Surrogate-model predictions

surrogate r²SCAN+rVV10 gives KSmS2 (0001) deposited on rhombohedral gallium oxide (0001) an interface separation energy of 0.62 J/m^2.
surrogate r²SCAN+rVV10 predicts that Ti3O (10-11) deposited on CoPt (001) has an interface separation energy of 5.06 J/m^2.
surrogate r²SCAN+rVV10 predicts that FeAl3Si2 (110) deposited on molybdenum (110) has an interface separation energy of 4.16 J/m^2.
surrogate r²SCAN+rVV10 predicts that Ca(111) on NiSi2(110) (fluorite structure) (remark: this method has passed no lab check, and failed one on pairs that react) has a work of interfacial separation per unit area of 2.28 J/m^2.
surrogate r²SCAN+rVV10 predicts that ScNi2 (100) deposited on zirconium monosulfide (001) has an interface separation energy of 1.87 J/m^2.
surrogate r²SCAN+rVV10 predicts that spinel-structured magnesium gallate (001) with a barium (110) overlayer (remark: this method failed a lab check: a work of adhesion's change between two substrates) has a work of interfacial separation per unit area of 1.17 J/m^2.
surrogate r²SCAN+rVV10 gives Si-terminated A15-structured trimolybdenum silicide (110) with an indium (101) overlayer (remark: this method has passed no lab check, and failed one on pairs that react) a work of interfacial separation per unit area of 1.52 J/m^2.
surrogate r²SCAN+rVV10 gives YGe (010) deposited on Zr2Ni (101) an interface separation energy of 2.6 J/m^2.
surrogate r²SCAN+rVV10 gives SrPd2 (100) deposited on CuAu3 (110) an interface separation energy of 2.8 J/m^2.
surrogate r²SCAN+rVV10 gives CuMnAs (001) deposited on magnesium (10-10) an interface separation energy of 2.33 J/m^2.
surrogate r²SCAN+rVV10 gives rubidium calcium fluoride (100) deposited on potassium oxide (110) an interface separation energy of 1.08 J/m^2.
surrogate r²SCAN+rVV10 predicts that P63/mcm Zr5Al3C(0001) on Pm-3m HoRh(111) has an interface separation energy of 3.95 J/m^2.
surrogate r²SCAN+rVV10 gives bismuth ruthenate (111) deposited on Ge4As2Te7 (0001) (remark: this method failed a lab check: work of separation) an interface separation energy of 0.57 J/m^2.
surrogate r²SCAN+rVV10 gives bismuth (01-12) deposited on zirconium carbide (100) an interface separation energy of 1.58 J/m^2.
surrogate r²SCAN+rVV10 predicts that magnesium dititanate (001) deposited on CaPtO3 (010) has an interface separation energy of 1.2 J/m^2.
surrogate r²SCAN+rVV10 predicts that Ta(110) on NaF(001) (rock salt structure) (remark: this method failed a lab check: a work of adhesion's change between two substrates) has a work of interfacial separation per unit area of 0.46 J/m^2.
surrogate r²SCAN+rVV10 predicts that pentatungsten trisilicide (110) deposited on LiPd (10-10) has an interface separation energy of 3.62 J/m^2.
surrogate r²SCAN+rVV10 gives Fm-3m PbTe(110) on I-42d CuGaSe2(110) an interface separation energy of 0.48 J/m^2.
surrogate r²SCAN+rVV10 gives sodium chloride (110) deposited on sodium sulfide (110) an interface separation energy of 0.45 J/m^2.
surrogate r²SCAN+rVV10 gives hexagonal gallium nitride (10-10) deposited on zinc thiogallate (100) an interface separation energy of 0.42 J/m^2.
surrogate r²SCAN+rVV10 gives Pm-3m TiRu(100) on Fm-3m NiSi2(110) an interface separation energy of 4.28 J/m^2.
surrogate r²SCAN+rVV10 predicts that silver subfluoride (01-11) deposited on hafnium carbide (100) has an interface separation energy of 1.86 J/m^2.
surrogate r²SCAN+rVV10 predicts that F-43m BAs(110) on Pm-3m CsPbCl3(100) has an interface separation energy of 0.36 J/m^2.
surrogate r²SCAN+rVV10 predicts that dihafnium silicide (001) deposited on yttrium pyrogermanate (001) (remark: this method failed a lab check: work of separation) has an interface separation energy of 2.49 J/m^2.